A fitted model's guesses for materials that may not exist (not first-principles results)

When CdNiGe2O6 (R3) is calculated with ML-r2SCAN+U, the largest atomic magnetic moment is 1.7 Bohr magnetons. When Zn_Ge in Ag2 Ge1 S4 Zn1 (I-4) (under the most favorable growth conditions for the defect) is calculated with ML-r2SCAN with HSE06 band edges (remark: further charges may be stable), the formation energy (charge -1, Fermi level at VBM) is 2.4 eV. When amorphous Y78Si22 oxide is calculated with ML-r2SCAN+rVV10 (remark: a learned potential made the glass), the mean number of nearest neighbours around a cation is 5.9. We ran ML-r2SCAN + SOC on Cs1 F7 Sc2 (Cmmm) and found that its coefficient α of the SOC-induced valence-band spin splitting is 0.000 eV Å. We ran ML-DFT (r2SCAN) on Ge2 La1 Pt1 Rh1 (I-4m2) and found that its ratio of bulk modulus to shear modulus is 2.6. We ran ML-r2SCAN+rVV10 on Ga2 Se1 Te2 (Imm2) and found that its elastic stiffness C13 is 19 GPa. We ran ML-r2SCAN+rVV10 on At4 K6 O1 (R-3c) (for T = 300 K) and found that its ω at 50% κ_ph accumulation is 20 1/cm. We ran ML-r2SCAN+rVV10 shifted to the HSE06 gap on Al5 Mg1 Se6 Te22 V12 (Imm2) and found that its index of refraction at 589 nm is 3.4. We ran ML-hybrid DFT (HSE06) on C9 Mo4 O4 S1 Zr4 (P-1) and found that its predicted E_gap with SO coupling is 0.3 eV. When As1 Ir1 Sn1 (P-62m) is calculated with ML-DFT (r2SCAN), the zero-point energy is 26 meV per atom. When amorphous Y61Bi30Nb9 oxide is calculated with ML-r2SCAN+rVV10 (remark: a learned potential made the glass), the mean number of nearest neighbours around a cation is 5.8. We ran ML-r2SCAN shifted to the HSE06 gap on Po1 S4 Zn2 (P-6m2) and found that its direct absorption onset at α = 1 μm⁻¹ is 2.2 eV.